orthorhombic CsGdHgSe3(010) surface [#63] by ML-r2SCAN+rVV10 -> ionization energy 3.12 eV
monoclinic LaAlGa(001) surface [#6] by ML-DFT-r2SCAN -> work function 2.83 eV
tetragonal CePt3B(111) surface [#99] by ML-RPBE -> adsorption energy of S by RPBE -1.53 eV
trigonal CrCoW2Cl15 [#152] by ML-r2SCAN+U+rVV10 -> mean electron mass 9.8 m_e
AgPd2S3 [P-3m1], at 300 K by ML-DFT-r2SCAN -> isotopically pure lattice thermal conductivity 1.64 W/(m K)
ScTiRh2SbTe [P-1] by ML-DFT-r2SCAN -> mean electron mass 1.58 m_e
YSi on AlGaN2(10-10) by ML-DFT-r2SCAN -> interface energy 0.84 J/m²
tetragonal W2Ir9Pd [#123] by ML-DFT-r2SCAN -> plasma frequency 4.93 eV